Estimated by a model fitted to DFT

{"formula": "SiC", "case": "interstitial Mg atoms carrying total charge +2, 3C", "xc": "estimated r2SCAN", "migration energy [eV]": 2.53}
{"formula": "BAs", "case": "La interstitial, q = +1, zinc-blende", "xc": "ML-predicted r2SCAN", "migration enthalpy [eV]": 2.16}
{"formula": "InP", "case": "+2 state of interstitial Pt, zinc-blende", "xc": "ML-estimated r2SCAN", "migration barrier [eV]": 0.99}
{"formula": "CdTe", "case": "S_Te-V_Te pair in charge state 0, zinc-blende", "xc": "ML-estimated r2SCAN", "hopping barrier for long-range diffusion [eV]": 1.59}
{"formula": "hcp Ru", "case": "O on the Ru site paired with a Ru vacancy", "xc": "surrogate r2SCAN", "activation energy for migration [eV]": 1.53}
{"formula": "C", "case": "Pd_C–V_C complex, q = 0, diamond-cubic", "xc": "estimated r2SCAN", "migration barrier [eV]": 8.38}
{"formula": "GaN", "case": "Ga-site Ag with an adjacent Ga vacancy, q = -5, wurtzite", "xc": "ML-r2SCAN", "migration barrier [eV]": 2.15}
{"formula": "Sc2O3", "case": "F interstitial [-1], bixbyite", "xc": "estimated r2SCAN", "migration barrier [eV]": 1.68}
{"formula": "zircon, ZrSiO4", "case": "S in interstitial configuration carrying total charge 0", "xc": "surrogate r2SCAN", "long-range migration barrier [eV]": 0.49}
{"formula": "WSe2", "case": "0 state of the Hf interstitial, bulk 2H", "xc": "ML-estimated HSE06", "migration barrier [eV]": 1.68}
{"formula": "TiO2", "sg": "I41/amd", "case": "P_Ti with a neighbouring V_Ti with charge -3, anatase", "xc": "ML-predicted r2SCAN", "migration barrier [eV]": 2.59}
{"formula": "GaSb", "sg": "F-43m", "case": "P interstitial in the -1 charge state, zinc-blende", "xc": "ML-r2SCAN", "migration barrier [eV]": 0.78}